A fitted model's guesses for possibly hypothetical materials (not simulated directly).

With ML-DFT (r2SCAN), we obtain for Co/Pt site exchange in tetragonal CoPtSi4 (P4/mmm, no. 123) (charge: 0) an energy to exchange two nearby atoms of -0.04 eV.
With ML-DFT (r2SCAN), we obtain for monoclinic GdTaO4 (C2/c, no. 15) (T = 300 K) an isotopically pure lattice thermal conductivity of 5.5 W/(m K).
Calculations on a gallium arsenide/GaAs0.8125P0.1875 heterostructure grown on Si0.5Ge0.5(001) with ML-HSE06 with spin–orbit coupling (remark: this method failed a lab check) yield an electron barrier from the first layer into the second of 0.10 eV.
With ML-DFT (r2SCAN), we obtain for hafnium oxide covered by HfSr (remark: a learned potential made the glass) a unrelaxed work of separation of 2.66 J/m².